# ML estimates for possibly hypothetical materials (not calculations)

We ran ML-r²SCAN+rVV10 with HSE06 band edges on a Sn(100) (I4_1/amd) contact on Ba3In2O6(001) (I4/mmm) (remark: this method failed a lab check) and found that its electron barrier is -0.31 eV.

When an Ir(111) (Fm-3m) contact on Ge2Sb2Te5(0001) (P-3m1) is calculated with ML-r²SCAN+rVV10 with HSE06 band edges (remark: this method failed a lab check), the electron barrier is 0.09 eV.

We ran ML-r²SCAN+rVV10 with HSE06 band edges on a TaN(10-10) (P-62m) contact on BeTe(110) (F-43m) (remark: this method failed a lab check) and found that its electron barrier is 1.48 eV.

When a HfIr3(111) (Pm-3m) contact on Ag2ZnSnS4(001) (I-42m) is calculated with ML-r²SCAN+rVV10 with HSE06 band edges (remark: this method failed a lab check), the electron barrier is 0.31 eV.

We ran ML-r²SCAN+rVV10 with HSE06 band edges on I4/mmm Pt2Si(101) on C2/c Nb2O5(100) (remark: this method failed a lab check) and found that its electron barrier is 0.39 eV.

We ran ML-r²SCAN+rVV10 with HSE06 band edges on an InTe(110) (Fm-3m) contact on AlPO4(0001) (P3_121) (remark: this method failed a lab check) and found that its electron barrier is 3.51 eV.

We ran ML-r²SCAN+rVV10 with HSE06 band edges on a FePt(001) (P4/mmm) contact on CaZnF4(001) (I4_1/a) (remark: this method failed a lab check) and found that its electron barrier is 1.88 eV.

We ran ML-r²SCAN+rVV10 with HSE06 band edges on a Ni(110) (Fm-3m) contact on ZnCN2(110) (I-42d) (remark: this method failed a lab check) and found that its electron barrier is 2.61 eV.

We ran ML-r²SCAN+rVV10 with HSE06 band edges on a LaS(100) (Fm-3m) contact on Ca3SnO(100) (Pm-3m) (remark: this method failed a lab check) and found that its electron barrier is 0.52 eV.

When a NiAl(110) (Pm-3m) contact on Cu2ZnSiTe4(001) (I-42m) is calculated with ML-r²SCAN+rVV10 with HSE06 band edges (remark: this method failed a lab check), the electron barrier is 0.48 eV.

We ran ML-r²SCAN+rVV10 with HSE06 band edges on an In(110) (I4/mmm) contact on CsF(110) (Fm-3m) (remark: this method failed a lab check) and found that its electron barrier is 2.38 eV.

When a Hf3Te2(001) (I4/mmm) contact on HfSe3(001) (P2_1/m) is calculated with ML-r²SCAN+rVV10 with HSE06 band edges (remark: this method failed a lab check), the electron barrier is 0.17 eV.